Surrogate-model predictions

* P4_2/mnm IrO2(100)/F-43m NdPdBi(110) interface: ML-estimated r²SCAN+rVV10 (remark: this method failed a lab check: work of separation) work of interfacial separation 3.03 J m-2
* Pmmn TaNi3(010)/P4/nmm TaMoN(001) interface: ML-estimated r²SCAN+rVV10 work of interfacial separation 3.64 J m-2
* Fm-3m NdSe(100)/I4/mmm Y2BiO2(001) interface: ML-estimated r²SCAN+rVV10 work of interfacial separation 1.36 J m-2
* P2_1/m Nb2Se3(10-1)/I4_1/amd CaCrO4(101) interface: ML-estimated r²SCAN+rVV10 (remark: this method failed a lab check: work of separation) work of interfacial separation 0.53 J m-2
* Fm-3m ZrN(100)/P4mm PbTiO3(100) interface: ML-estimated r²SCAN+rVV10 (remark: this method failed a lab check: work of separation) work of interfacial separation 1.93 J m-2
* Fm-3m Co(110)/Fm-3m ScSb(100) interface: ML-estimated r²SCAN+rVV10 work of interfacial separation 2.22 J m-2
* K(110)/YTaO4(−111) interface: ML-estimated r²SCAN+rVV10 (remark: this method failed a lab check: a work of adhesion's change between two substrates) work of separation (WoS) 0.61 J m-2
* P-6m2 MoP(10-10)/P-42_1c Pd4Se(001) interface: ML-estimated r²SCAN+rVV10 work of interfacial separation 3.49 J m-2
* P-31m BaSb2O6(10-12)/F-43m AlP(100) interface: ML-estimated r²SCAN+rVV10 work of interfacial separation 2.74 J m-2
* Pm-3m TiRu(100)/Pm-3m Ca3PN(100) interface: ML-estimated r²SCAN+rVV10 (remark: this method failed a lab check: work of separation) work of interfacial separation 2.16 J m-2
* Ir(111)/Sr-terminated SrMoO3(001) interface: ML-estimated r²SCAN+rVV10 (remark: this method has passed no lab check, and failed one on pairs that react) work of separation (WoS) 1.73 J m-2
* Fm-3m Pd(111)/Fdd2 PtF4(010) interface: ML-estimated r²SCAN+rVV10 (remark: this method failed a lab check: work of separation) work of interfacial separation 1.41 J m-2
* I4/mmm Gd2BiO2(001) on P-6m2 WC(10-11): ML-estimated r²SCAN+rVV10 work of interfacial separation 3.38 J m-2
* R-3m Ca2Pt3O8(0001) on R-3 ScCl3(0001): ML-estimated r²SCAN+rVV10 work of interfacial separation 0.35 J m-2
* Pm-3m AuZn(110)/Cmcm ZrSi(001) interface: ML-estimated r²SCAN+rVV10 work of interfacial separation 2.64 J m-2
* P63mc InN(10-10) on Pbca PdSe2(001): ML-estimated r²SCAN+rVV10 work of interfacial separation 0.78 J m-2